- Zn2Cu2Ca3As4 in P-3m1, C_As: ML-r2SCAN with HSE06 band edges (remark: further charges may be stable) acceptor ionization energy (0/-1) 0.00 eV
- AsTeSe glass (atomic ratio As:Te:Se = 20:11:69): ML-r2SCAN+D3 (remark: a learned potential made the glass) ΔE_form 0.05 eV per atom
- La2NaSbO6 in P21/c, (010) face, from the bulk band edges: ML-HSE06 hybrid DFT valence band maximum below the vacuum level 7.01 eV
- Cu3P4Te3Br3 in Pnma, V_Te: ML-r2SCAN with HSE06 band edges (remark: further charges may be stable) acceptor ionization energy (0/-1) 1.24 eV